# Output of a DFT surrogate for materials that may not exist

Formula  Space group  Case  Functional  Migration barrier [eV]
lead metatantalate  P4/mmm  migration of the Ta vacancy, ion charge: -1, path: the easiest  ML-HSE06 on a learned potential's paths  3.15
La5Sb3  P6_3/mcm  migration of the La vacancy, path: the easiest  ML-r2SCAN+rVV10 on a learned potential's paths  1.00
Li8O24Sb7Ta  R3  Li diffusing interstitially, ion charge: 1, path: the easiest  ML-r2SCAN on a learned potential's paths  0.92
B4P3Sb  P-43m  P diffusing interstitially, path: the easiest  ML-HSE06 on a learned potential's paths  0.88
antimony trisulfide  R-3m  migration of the S vacancy, ion charge: -2, path: the easiest  ML-r2SCAN+rVV10 on a learned potential's paths  0.61
Cu4GeO4  P4_2/nmc  migration of the Cu vacancy, ion charge: 2, path: the easiest  ML-r2SCAN+U on a learned potential's paths  0.57
Rh5Zn  P4/mmm  Zn diffusing interstitially, path: the easiest  ML-r2SCAN on a learned potential's paths  0.53
Mg2In3GaS6  P-6m2  In migration by the interstitial mechanism, charge: 3, path: the easiest  ML-HSE06 on a learned potential's paths  0.48
Al4In6N5Sb5  C2  N diffusing interstitially, path: the easiest  ML-HSE06 on a learned potential's paths  1.47
Pd3N4  P21/c  N migration by the vacancy mechanism, charge: -2, path: the easiest  ML-r2SCAN+rVV10 on a learned potential's paths  1.25
AlMgS2  Pmc2_1  S diffusing interstitially, path: the easiest  ML-HSE06 on a learned potential's paths  0.90
tin selenide  Pnma  migration of the Se vacancy, ion charge: -2, path: the easiest  ML-r2SCAN+rVV10 on a learned potential's paths  0.65
lead dioxide  C2/c  migration of the O vacancy, ion charge: -2, path: the easiest  ML-HSE06 on a learned potential's paths  0.57
rubidium uranate  I4/mmm  migration of the Rb vacancy, ion charge: 1, path: the easiest  ML-r2SCAN on a learned potential's paths  0.92
Ga2O4Pt  Fd-3m  migration of the Pt vacancy, ion charge: 2, path: the easiest  ML-r2SCAN on a learned potential's paths  1.33
TcSi2  P6422  Si migration by the vacancy mechanism, path: the easiest  ML-r2SCAN on a learned potential's paths  0.45
O13Sc2Te5  P-1  migration of the Te vacancy, ion charge: 2, path: the easiest  ML-HSE06 on a learned potential's paths  1.58
O5SbW  Pc  migration of the O vacancy, ion charge: -2, path: the easiest  ML-HSE06 on a learned potential's paths  0.84
yttrium monoselenide  Fm-3m  migration of the Y vacancy, ion charge: 3, path: the easiest  ML-r2SCAN on a learned potential's paths  1.35
Ca8ZrTi7O24  I4mm  O migration by the vacancy mechanism, charge: -2, path: the easiest  ML-r2SCAN on a learned potential's paths  0.64
Zn4Mn3O10  Cmce  Zn migration by the vacancy mechanism, charge: 2, path: the easiest  ML-r2SCAN+U on a learned potential's paths  0.73
LaO9V3  P2_1/m  migration of the La vacancy, ion charge: 3, path: the easiest  ML-HSE06 on a learned potential's paths  2.36
GeMgO5Si  C2/c  Ge diffusing interstitially, ion charge: 2, path: the easiest  ML-r2SCAN on a learned potential's paths  0.91
D03 TaW3  -  migration of the W vacancy, path: the easiest  ML-r2SCAN on a learned potential's paths  2.73
copper cadmium germanium sulfide  I-42m  Cu diffusing interstitially, ion charge: 1, path: the easiest  ML-HSE06 on a learned potential's paths  0.24
O5Sc2Ti  Cmcm  migration of the Ti vacancy, ion charge: 2, path: the easiest  ML-HSE06 on a learned potential's paths  1.97
Ga  Fm-3m  Ga migration by the vacancy mechanism, path: the easiest  ML-r2SCAN on a learned potential's paths  0.22
Ge4Ti3  Cmcm  Ge diffusing interstitially, path: the easiest  ML-r2SCAN on a learned potential's paths  0.32
Zn2MnS3  Cc  Zn migration by the interstitial mechanism, charge: 2, path: the easiest  ML-HSE06 on a learned potential's paths  0.65
ClO3STb  Pnma  migration of the Cl vacancy, ion charge: 2, path: the easiest  ML-HSE06 on a learned potential's paths  0.96
Mn5NiRh4  Pmmm  migration of the Mn vacancy, path: the easiest  ML-r2SCAN on a learned potential's paths  1.21
InScTe3  Pnma  Te diffusing interstitially, path: the easiest  ML-HSE06 on a learned potential's paths  0.34